Estimates for ideal, clean interfaces

V2AlC(0001)/LiPb(10-11) by ML-estimated r2SCAN+rVV10 => work of separation 2.76 J/m²
Al(111)/CuAlTe2(001) by ML-estimated r2SCAN+rVV10 (remark: this method failed a lab check: work of separation) => work of separation 0.78 J/m²